Estimates, from a fitted model

Columns: ML-estimated electronic dielectric constant; ML-estimated average volume per atom [Å³]; ML-estimated band gap [eV]; ML-estimated formation energy [eV/atom]
Cl3N: 3.45, 25.0, 3.7, 0.09
F15 Rb3 Sn2 Sr2: 2.01, 16.76, 7.1, -3.27
Ba2CuCl1.98Br0.02O2: 4.33, 20.1, 2.1, -2.42
Cl5 I1: 4.07, 29.9, 2.7, -0.32
Cd4ZnAl2Te8: 7.2, 31.6, 2.0, -0.54
BaIr0.4Ti0.6O3: 6.9, 13.15, 0.9, -2.77
Zn0.76Fe0.24S: 5.5, 19.85, 2.6, -0.91
Br3 Tm1: 3.41, 33.7, 5.1, -2.16
RbW2FeO8: 3.50, 17.19, 2.5, -2.12
orthorhombic Br3 Lu1 (space group Pnma): 3.45, 33.3, 5.3, -2.12
Re2As4O13 (space group P-1): 4.26, 14.42, 1.9, -1.44
O3 Tb1 Y1: 3.87, 14.36, 5.4, -3.89
Al3 Cd6 In3 P10: 9.7, 22.6, 1.5, -0.37
EuS0.75O0.25: 6.5, 24.1, 1.4, -2.63
Cd1 Cs1 I3: 3.87, 42.2, 3.3, -1.18
Sc0.04In0.96F3: 2.07, 14.96, 6.7, -2.85
Hf0.94Re0.06Cl3.23 (space group P63/mcm): 4.56, 27.8, 1.8, -1.95
Cr1 I5 Rb2: 4.34, 40.8, 1.2, -1.11
Zr0.68Y0.32O1.9: 4.42, 12.32, 5.0, -3.85
Ba1 Co2 Fe2 O7: 5.2, 12.56, 1.5, -1.82
IF3: 2.93, 17.30, 3.1, -1.33
rhombohedral Ba2 Mg2 O22 Sc12 (space group R-3m): 4.03, 12.23, 5.4, -3.75
Al0.18In0.82N: 6.1, 14.34, 1.6, -0.34
Al4 As4 Hg1 S1: 8.4, 23.0, 1.9, -0.58